ML-RPBE predicts that the (10-10) hexagonal CaAg2Fe3 surface (P6/mmm) has a H adsorption energy (RPBE) of -0.5 eV. an ML model of a dielectric-dependent hybrid with spin–orbit coupling predicts that the LaGaxSc1−xO3 (x = 0.75)/LaScxY1−xO3 (x = 0.75) interface on YInO3(001) (remark: this method failed a lab check) has a conduction band step from the first layer to the second layer of 0.1 eV. ML-r2SCAN+U predicts that orthorhombic Ba3Ni2PtO9 (Pnma) has an electron effective mass m* of 8 m_0. ML-DFT-r2SCAN gives YHfTaO6 (P312) a shear modulus G of 78 GPa.